crystal; symmetry; system; functional; remark; result
Fm-3m BaSe(100) on Fd-3m La2Zr2O7(110); -; -; ML-r2SCAN+rVV10; this method failed a lab check; work of separation 0.5 J/m²
SrAl3Ga9O19; P1; -; ML-r²SCAN; -; static dielectric constant 14
CsAlH5As3O12; Cc; -; ML-r²SCAN; without LO-TO splitting; highest zone-center phonon 3500 cm-1
Ca4RuCu3; P4/mmm; one copper and one ruthenium atom with their lattice sites swapped, charge: 0; ML-r²SCAN; -; energy to exchange two nearby atoms 0.0 eV
CaMnSnO4(0 1 1) surface; Pnma; -; ML-r2SCAN+U; -; ionization potential 4.2 eV
amorphous Ta89Pb11 alloy; -; -; ML-r²SCAN; a learned potential made the glass; static dielectric constant 19
Lu2Cr2C3; C2/m; (401) surface; ML-r²SCAN; -; adsorption energy of H2O by r2SCAN -1.2 eV
MnRe2SnO6; R3; -; ML-r2SCAN+U and HSE06; -; electronic permittivity 6.9